Rough figures, taken from calculations and perturbed at random.

For interstitial copper at the interface of GaAs grown on (001)-oriented germanium (at a coverage of 1.55 × 10¹⁴ atoms cm⁻²) (remark: another sort of site lies lower), the approximate HSE06 E<sub>seg</sub> (from bulk Ge) is -0.05 eV.
Approximate r2SCAN puts the E<sub>seg</sub> (from bulk Ge) for interstitial Na at the Ge/Si<sub>0.25</sub>Ge<sub>0.75</sub>(001) interface (at a coverage of 1.59 × 10¹⁴ atoms cm⁻²) (remark: the alloy is an ordered stand-in) at about 0.0 eV.
Based on approximate r2SCAN, the dopant energy at the interface relative to that in bulk Si<sub>0.5</sub>Ge<sub>0.5</sub> for the Si<sub>0.5</sub>Ge<sub>0.5</sub>/Si(001) heterostructure with an interfacial Ge or Si atom replaced by Te (at a coverage of 0.84 × 10¹⁴ atoms cm⁻²) (remark: the alloy is an ordered stand-in) is estimated at -0.15 eV.
Approximate r2SCAN predicts the dopant energy at the interface relative to that in bulk GaN for As replacing N at the interface between Al<sub>0.25</sub>Ga<sub>0.75</sub>N and the GaN(0001) substrate (at a coverage of 2.85 × 10¹⁴ atoms cm⁻²) to be about 0.0 eV.
With approximate r2SCAN, the E<sub>seg</sub> (from bulk Si) for Sn in place of Ge or Si at the interface of Ge on Si(110) (1.59×10¹⁴ per cm²) is -0.02 eV.
The dopant energy at the interface relative to that in bulk Si<sub>0.25</sub>Ge<sub>0.75</sub> obtained with approximate r2SCAN for interstitial Cu at the Ge/Si<sub>0.25</sub>Ge<sub>0.75</sub>(001) interface (at a coverage of 0.79 × 10¹⁴ atoms cm⁻²) (remark: another sort of site lies lower; the alloy is an ordered stand-in) is about 0.06 eV.
Within approximate r2SCAN, the dopant energy at the interface relative to that in bulk GaAs for Te in place of As at the interface of Al0.25Ga0.75As on GaAs(001) (1.56×10¹⁴ per cm²) comes to about 0.02 eV.
Approximate r2SCAN dopant energy at the interface relative to that in bulk GaN for interfacial Sc occupying Al or Ga lattice sites in the Al<sub>0.25</sub>Ga<sub>0.75</sub>N/GaN(0001) heterostructure (at a coverage of 2.85 × 10¹⁴ atoms cm⁻²): about -0.01 eV.
